Machine-learning estimates, not calculations

According to surrogate r2SCAN, interstitial Fe [+1] in ZnSe (F-43m) (zinc-blende) has a hopping barrier for long-range diffusion of 0.46 eV.

According to ML-estimated r2SCAN, Mn interstitial with charge +2 in germanium has a migration barrier of 0.51 eV.

According to estimated r2SCAN, interstitially diffusing Hf in charge state +2 in LaAlO3 (rhombohedral) has a rate-limiting migration barrier of 1.79 eV.

At the ML-predicted r2SCAN level, Ta_int, q = +5 in wurtzite BeO shows a migration energy of 3.15 eV.

At the ML-r2SCAN level, Zn_Si with a neighbouring V_Si in orthorhombic NiSi shows an energy barrier for diffusion (excluding formation) of 1.72 eV.

According to ML-r2SCAN, O_C + V_C complex in charge state -2 in SiC (4H) has a kinetic barrier to long-range diffusion of 3.72 eV.

At the ML-predicted r2SCAN level, Sb atom at an interstitial site with charge +1 in AlN (wurtzite) shows a migration energy of 1.65 eV.

At the estimated r2SCAN level, F(i), q = -1 in rutile TiO2 shows a long-range migration barrier of 0.61 eV.

At the ML-estimated r2SCAN level, diffusing Hf interstitials carrying total charge +4 in β-Si3N4 shows a hopping barrier for long-range diffusion of 0.74 eV.

According to ML-estimated HSE06, C_int(+4) in ZrO2 (P42/nmc) (tetragonal) has a migration energy of 1.43 eV.

According to ML-predicted HSE06, interstitial Co atoms in charge state 0 in BN (zinc-blende) has an energy barrier for diffusion (excluding formation) of 0.85 eV.

According to estimated r2SCAN, Se on the Co site paired with a Co vacancy in CoSi2 (Fm-3m) (fluorite-type) has a diffusion barrier of 3.03 eV.